ML estimates for real and hypothetical materials:

| formula | space group | theory | shear modulus G [GPa] |
|---|---|---|---|
| Y4Th2PdPt | Pmmm | ML-r²SCAN | 27.5 |
| Pu5Pt3 | P6_3/mcm | ML-r²SCAN | 25.7 |
| SrPtZn4 | Pmma | ML-r²SCAN | 23.7 |
| AuInGa | R-3m | ML-r²SCAN | 18.8 |
| Sr2Ag3RuGe4 | P-4m2 | ML-r²SCAN | 28.7 |
| Sc4ZrP5 | P6_3/mmc | ML-r²SCAN | 74 |
| HfPd6Sn | P4/mmm | ML-r²SCAN | 77 |
| Pd6AuSe | Fm-3m | ML-r²SCAN | 30.8 |
| Sr6Cu11Sn3As14 | C2/m | ML-r²SCAN | 32.9 |
| Mo3Te3Se | R-3 | ML-r2SCAN+rVV10 | 20.3 |
| Sr2Ga2O5 | Pbca | ML-r²SCAN | 44.0 |
| Cs3Bi2NbV2O12 | C2/c | ML-r²SCAN | 19.0 |
| Y4AsSe3 | I4/mmm | ML-GGA-PBEsol | 45.8 |
| Tl3CaHgTa3O14 | R-3m | ML-r2SCAN+rVV10 | 67 |
| Sc4NbSbTe3S2 | I4mm | ML-r²SCAN | 39.8 |
| Cs4Nb9Cu2O17 | P4mm | ML-DFT-LDA | 69 |